Machine-learning estimates for known or invented materials.

Compound  Space group  Case  Theory  E_surf [J/m^2]
Ta₂Rh  P3̄m1, #164  (101̄0) surface  ML-r2SCAN  2.65
SrMgGa  P6̄2m, #189  (101̄0) surface  ML-r2SCAN+rVV10  0.84
TbCrMo₅S₈  P1, #1  (011̄) surface  ML-r2SCAN+rVV10  0.88
AgCuHfSe₃  Cmcm, #63  (010) surface  ML-r2SCAN  0.30
LaMnTeO₆  C2/c, #15  (011) surface  ML-r2SCAN+U  0.93
ordered ZnTe₀.₅Se₀.₅  Cm, #8  (010) surface  ML-r2SCAN  0.34
NaLaHf₂O₆  Pmn2₁, #31  (010) surface  ML-r2SCAN  1.32
ScMg₂Au  Cmcm, #63  (010) surface  ML-r2SCAN  0.99